## SrAgScF6 (P42nm, #102)
ML-HSE06 results
electronic polarisability: 9.9 Å³ per formula unit

## RbScCr2O8 (P-3m1, #164)
ML-HSE06 results
electronic polarisability: 20.0 Å³ per formula unit

## Sr3Ac2Te2S4 (R-3m, #166)
ML-r2SCAN and r2SCAN+rVV10 results
electronic polarisability: 50.0 Å³ per formula unit

## CoV2O6·2H2O (Pnma, #62)
ML-HSE06 results
electronic polarisability: 16.9 Å³ per formula unit

## Ca6HfO8 (Fm-3m)
ML-r²SCAN results
electronic polarisability: 22.4 Å³ per formula unit

## Sr3NdF9 (P4mm)
ML-r²SCAN results
electronic polarisability: 14.4 Å³ per formula unit

## AgCdBTe3 (Cm, #8)
ML-r2SCAN and r2SCAN+rVV10 results
electronic polarisability: 29.0 Å³ per formula unit

## GaC2RhH6Se2 (C2/c, #15)
ML-r²SCAN results
electronic polarisability: 19.7 Å³ per formula unit